| crystal | space group | case | theory | remark | result |
|---|---|---|---|---|---|
| monoclinic Bi₇Mg₄LaS₁₆ | No. 14 | - | ML-DFT-HSE06 | - | high-frequency dielectric constant 8.6 |
| triclinic Hg₂Cd₃Zn₃Be₂S₁₀ | No. 1 | - | ML-DFT-r2SCAN | without LO-TO splitting | maximum zone-center phonon frequency (no LO-TO splitting) 512 cm⁻¹ |
| paralstonite barium calcium carbonate | - | neutral missing O atom, O-rich | ML-DFT-r2SCAN | - | formation energy 4.69 eV |
| orthorhombic Sn₂Y (001) surface | No. 65 | - | ML-DFT-r2SCAN | - | specific surface energy 0.90 J m⁻² |
| trigonal Mo₂Bi₂MgO₁₀ | No. 144 | - | ML-r2SCANh | without LO-TO splitting | maximum zone-center phonon frequency (no LO-TO splitting) 926 cm⁻¹ |
| hexagonal BaSiO₃ (barium metasilicate) | No. 194 | (101̄4) facet | ML-DFT-r2SCAN | - | IP 5.05 eV |
| tetragonal CdCaGe₂N₄ | No. 82 | missing N atom | ML-r2SCAN with HSE06 band edges | further charges may be stable | (−/0) CTL above the VBM 2.38 eV |
| trigonal Nb₁₆Po₄Rh₅O₁₅ | No. 162 | - | ML-DFT-r2SCAN | - | G 44.3 GPa |
| monoclinic Ti₂Sc₂O₇ (100) surface | No. 15 | from the bulk band edges | ML-DFT-HSE06 | - | IP 8.14 eV |
| monoclinic Ga₃Zn₈Ca₃ | No. 11 | - | ML-DFT-r2SCAN | - | room-temperature resistivity 31.3 μΩ cm |
| MgCdHg2S4 | I-4 | - | ML-DFT-r2SCAN | - | ε_elec from r2SCAN 6.25 |
| BaSnF6 | R-3m | (11-20) surface, from the bulk band edges | ML-DFT-r2SCAN | - | IP 9.77 eV |